At the ML-r2SCAN+U level, Mn and Ca on each other's sites in Ca2Mn2O7 in P-1 (charge: 0) shows a defect formation energy E_form of a closely spaced antisite pair of 3.43 eV.

At the ML-r2SCAN+rVV10 level, Cs and Cd on each other's sites in CsCdAl2As3 in Ama2 (charge: 0) shows a defect formation energy E_form of a closely spaced antisite pair of 3.01 eV.

According to ML-r2SCAN+rVV10, the Hg_Mg + Mg_Hg antisite pair in ordered Mg0.25Hg0.5Zn0.25Te in I-42m (charge: 0) has a defect formation energy E_form of a closely spaced antisite pair of -0.04 eV.

According to ML-DFT-r2SCAN, the Hf_Zr + Zr_Hf antisite pair in ordered Hf0.5Zr0.5Al in P4mm (charge: 0) has a defect formation energy E_form of a closely spaced antisite pair of -0.04 eV.

According to ML-r2SCAN+U, the Mn_Sc + Sc_Mn antisite pair in NaMnScO3 in R3m (charge: 0) has a defect formation energy E_form of a closely spaced antisite pair of 0.71 eV.

According to ML-DFT-r2SCAN, the Ge_Pd + Pd_Ge antisite pair in Sc4PdGe3 in P4/mmm (charge: 0) has a defect formation energy E_form of a closely spaced antisite pair of 0.24 eV.

At the ML-DFT-r2SCAN level, the Lu_Ti + Ti_Lu antisite pair in Lu2TiO5 in Pnma (charge: 0) shows a defect formation energy E_form of a closely spaced antisite pair of 2.75 eV.

According to ML-DFT-r2SCAN, the Au_Os + Os_Au antisite pair in Zr10CuOs8Au in P4/mmm (charge: 0) has a defect formation energy E_form of a closely spaced antisite pair of -0.20 eV.

At the ML-DFT-r2SCAN level, the Zn_Mg + Mg_Zn antisite pair in Mg2ZnS3 in Fdd2 (charge: 0) shows a defect formation energy E_form of a closely spaced antisite pair of -0.01 eV.

At the ML-r2SCAN+U level, the Fe_Ca + Ca_Fe antisite pair in Ca2FeO3F in P-3m1 (charge: 0) shows a defect formation energy E_form of a closely spaced antisite pair of 2.53 eV.

According to ML-DFT-r2SCAN, Fe and Co on each other's sites in FeCoZn2 in P4mm (charge: 0) has a defect formation energy E_form of a closely spaced antisite pair of 0.03 eV.

According to ML-DFT-r2SCAN, Pt and Cu on each other's sites in CoPt2Cu in R-3m (charge: 0) has a defect formation energy E_form of a closely spaced antisite pair of 0.34 eV.